According to ML-r²SCAN, Sn on F-terminated diamond(001) has an interface energy of -3.30 J/m².

According to ML-r²SCAN, an yttrium dicarbide contact to β-Ga2O3 (100) has an interface energy of -2.21 J/m².

According to ML-r²SCAN, an YGe contact to aluminum nitride (000-1) has an interface energy of 1.82 J/m².

According to ML-r²SCAN, a ScIn3 contact to zinc telluride (001) has an interface energy of 0.07 J/m².

According to ML-r²SCAN, a Pt2Sn3 contact to silicon (110) has an interface energy of 0.51 J/m².

According to ML-r²SCAN, an Au3In contact to SiGe (110) has an interface energy of 0.51 J/m².

At the ML-r²SCAN level, a tantalum carbide contact to AlGaN2 (10-10) shows an interface energy of 1.51 J/m².

At the ML-r²SCAN level, a Nb6C5 contact to germanium (110) shows an interface energy of 1.10 J/m².